Surrogate-model predictions

wurtzite GaN, 1NN complex of Mn substituting for Ga with Ta occupying one Ga site by ML-HSE06 => binding energy of the +2 complex 0.32 eV
anatase TiO2 (space group I41/amd), Cl on O's site next to interstitial vanadium (V, which isn't a vacancy) by ML-predicted HSE06 hybrid DFT (remark: shallow levels aren't counted) => ε(3+/2+) − E$_v$ 2.92 eV
α-quartz SiO2, S-on-O substitution paired with P at a site normally held by Si at nearest-neighbour distance by ML-HSE06 => pair binding energy (P_Si(+1) + S_O(0) → P_Si–S_O(+1)) 0.24 eV
4H-SiC, Lu_Si bound to a nearest-neighbour Si vacancy in charge state +3 by ML-HSE06 => rate-limiting migration barrier 5.36 eV
SiGe, ordered as zinc blende (the real alloy is random), Mg_Si-S_Si pair by ML-predicted HSE06 => binding energy (positive if they attract) (Fermi level at the conduction band's bottom) 0.51 eV
HfZrO4 (space group Pc), I on O's site next to interstitial Mn, an ordered alloy by ML-HSE06 => binding energy associated with I_O(+1) + Mn_i(+3) → I_O–Mn_i(+4) -0.11 eV
monoclinic HfO2 (space group P21/c), N_O-P_O complex by estimated HSE06 => complex binding energy, N_O(+3) + P_O(+5) → N_O–P_O(+8) 0.51 eV
hexagonal La2O3 (space group P-3m1), substitutional lithium on the lanthanum sublattice paired with substitutional silicon on the oxygen sublattice by ML-estimated HSE06 => equilibrium binding energy at mid-gap 3.24 eV